Machine-learning estimates, not calculations

{"formula": "MgO", "sg": "Fm-3m", "case": "carbon on the oxygen site paired with gallium at a magnesium site", "xc": "ML-HSE06", "pair binding energy at total charge +5 [eV]": -1.01}
{"formula": "monoclinic HfO2", "case": "first-neighbour pair formed by the Cu interstitial and the Cu interstitial", "xc": "ML-predicted HSE06", "binding energy when E_F lies at mid-gap [eV]": 0.14}
{"formula": "cubic Y2O3", "sg": "Ia-3", "case": "first-neighbour pair formed by an extra C atom between lattice sites and Cu at a site normally held by Y", "xc": "surrogate HSE06", "remark": "shallow levels aren't counted", "energy of the -2/-3 transition above the valence band top [eV]": 4.58}
{"formula": "Al2O3", "case": "Br_O-V_O pair in charge state -1, θ-phase", "xc": "ML-r2SCAN", "activation energy for migration [eV]": 4.56}
{"formula": "Hf0.5Zr0.5O2 in hafnia's polar orthorhombic form, with Hf and Zr in alternate (001) planes", "case": "complex of a Sc_Hf substitution and a V_Zr vacancy", "xc": "ML-predicted HSE06", "association energy for Sc_Hf(-1) + v_Zr(-4) → Sc_Hf–v_Zr(-5) [eV]": -0.48}
{"formula": "silicon", "case": "Cu_i-Si_i complex", "xc": "ML-predicted HSE06", "binding energy (positive if they attract) (Cu_i(+1) + Si_i(+1) → Cu_i–Si_i(+2)) [eV]": 0.35}
{"formula": "diamond (C)", "case": "P_C-H_i complex", "xc": "surrogate HSE06", "remark": "shallow levels aren't counted", "distance of the +2/+1 level below the conduction band [eV]": 4.77}
{"formula": "β-Si3N4", "case": "mobile interstitial Re with charge 0", "xc": "surrogate r2SCAN", "activation energy for migration [eV]": 0.97}
{"formula": "wurtzite ZnO", "case": "complex of Fe on the Zn site and S on the O site", "xc": "ML-HSE06", "defect-pair binding energy for Fe_Zn(+2) + S_O(0) → Fe_Zn–S_O(+2) [eV]": 0.1}
{"formula": "wurtzite AlN", "sg": "P63mc", "case": "Sn on the Al site beside Na in place of one Al atom", "xc": "surrogate HSE06", "stabilization energy of the pair in Na_Al(-2) + Sn_Al(+1) → Na_Al–Sn_Al(-1) [eV]": 1.1}
{"formula": "CaF2", "sg": "Fm-3m", "case": "Ga replacing a Ca atom paired with a K interstitial", "xc": "surrogate HSE06", "remark": "shallow levels aren't counted", "thermodynamic 0/-2 level above the valence band [eV]": 8.68}
{"formula": "anatase TiO2", "sg": "I41/amd", "case": "Ge_Ti-W_Ti complex", "xc": "ML-estimated HSE06", "equilibrium binding energy at the conduction band's bottom [eV]": -0.01}
{"formula": "Si2N2O", "sg": "Cmc21", "case": "Li on the Si sublattice in the first coordination shell of substitutional Se on the O site", "xc": "ML-HSE06", "complex binding energy for total charge -3 [eV]": 0.81}
{"formula": "wurtzite GaN", "case": "Mo_Ga-W_Ga pair", "xc": "surrogate HSE06", "remark": "shallow levels aren't counted", "+2/+1 level, VBM-referenced [eV]": 2}
{"formula": "ZrO2", "case": "+3 state of interstitially diffusing Sc, monoclinic", "xc": "ML-HSE06", "long-range migration barrier [eV]": 2.24}
{"formula": "InGaZnO4", "sg": "P2/m", "case": "Ta_Zn substitution beside a silicon atom occupying a zinc site, an ordered alloy", "xc": "ML-estimated HSE06", "binding energy (positive if they attract) (Si_Zn(+2) + Ta_Zn(+1) → Si_Zn–Ta_Zn(+3)) [eV]": -0.48}